Surrogate-model predictions

P6/mmm ThNi2(10-10) on P6/mmm NbAu2(11-20) by ML-r2SCAN+rVV10 -> work of separation 3.75 J/m²
VRh3(110) [Pm-3m] on top of AlGaN2(100) [Pmc2_1] [wurtzite (11-20)] by ML-r2SCAN+rVV10 (remark: this method failed a lab check: work of separation) -> work of separation 2.73 J/m²
FePt(101) [P4/mmm] on top of BaMg2Sb2(0001) [P-3m1] by ML-r2SCAN+rVV10 (remark: this method failed a lab check: work of separation) -> work of separation 1.89 J/m²
LaRu2(100) [Fd-3m] on top of YPt2(100) [Fd-3m] by ML-r2SCAN+rVV10 -> work of separation 4.13 J/m²
I41/amd WB(001) on Pm-3m ZrIr3(100) by ML-r2SCAN+rVV10 -> work of separation 5.39 J/m²
Li(110) [Im-3m] on top of Ta5B6(010) [Cmmm] by ML-r2SCAN+rVV10 -> work of separation 2.7 J/m²
SrHg(111) [Pm-3m] on top of CoAl2O4(111) [Fd-3m] by ML-r2SCAN+rVV10 (remark: this method failed a lab check: work of separation) -> work of separation 2.27 J/m²
Cr2AlC(10-10) [P6_3/mmc] on top of Zr(0001) [P6_3/mmc] by ML-r2SCAN+rVV10 -> work of separation 3.23 J/m²
Pb(100) [Fm-3m] on top of CaPtF6(11-20) [R-3] by ML-r2SCAN+rVV10 (remark: this method failed a lab check: work of separation) -> work of separation 1.01 J/m²
Cu2ZnGeSe4(001) [I-42m] on top of GeTe(110) [Fm-3m] by ML-r2SCAN+rVV10 -> work of separation 0.48 J/m²
Pm-3m TiRe(100) on F-43m GaSb(100) by ML-r2SCAN+rVV10 (remark: this method failed a lab check: work of separation) -> work of separation 3.37 J/m²
Sc(0001) on Ni2B(101) (CuAl2 structure) by ML-r2SCAN+rVV10 (remark: this method has passed no lab check, and failed one on pairs that react) -> work of separation 4.5 J/m²